| crystal | symmetry | functional | vibrational free energy (1000 K) [meV/atom] |
|---|---|---|---|
| orthorhombic Sr2Sb2N4Se | Pnma | ML-r2SCAN | -308 |
| trigonal Zn2Cu2La3As4 | P-3m1 | ML-r2SCAN | -451 |
| triclinic La3SbO7 | P-1 | ML-r2SCAN | -261 |
| monoclinic Ga2In4O9 | P2_1/c | ML-r2SCAN | -225 |
| Cu2BeSiTe4 | I-42m | ML-r2SCAN+rVV10 | -402 |
| monoclinic Cd8Sr7BaS16 | Cm | ML-r2SCAN | -425 |
| orthorhombic HfNd2S5 | Pnma | ML-r2SCAN | -362 |
| orthorhombic Zr2Th2C3 | Pnnm | ML-r2SCAN | -301 |
| monoclinic SrSeO3 | P2_1/c | ML-r2SCAN | -271 |
| hexagonal Nb2Lu3RbO5 | P-6m2 | ML-r2SCAN | -287 |
| tetragonal PtZnSO6 | P4_2nm | ML-r2SCAN | -154 |
| monoclinic FeCa5O6 | C2/m | ML-r2SCAN+U | -244 |